compound, symmetry, theory, predicted band gap Eg [eV]
P4O6, F-43m, ML-r2SCAN+rVV10, 4.27
Sn2TeBr2, Pnma, ML-r2SCAN+rVV10, 1.24
MgTi₄AlN₂ (magnesium titanium aluminum nitride), P6̄m2, ML-r²SCAN, 0.00
K3Li9Mg4CdTe11, P21, ML-TASK, 3.88
Ga12Te4RuSe10, C222, ML-r2SCAN+rVV10, 0.69
intermetallic Ac₅Sn₄, Cmce, ML-r²SCAN, 0.00
Co31Cu2NiPd4, Pmma, ML-r²SCAN, 0.00
C16H8Cl2CuN2O4, P21, ML-r2SCAN+rVV10, 1.54
Mg2VRh3, Cmmm, ML-r²SCAN, 0.00
Sr2Nb2SiSeO11, P-1, ML-r2SCAN+rVV10, 3.37
Y4Ge2P5, P2/m, ML-r²SCAN, 0.00
LaAlPt2Au7, P4/nmm, ML-r²SCAN, 0.00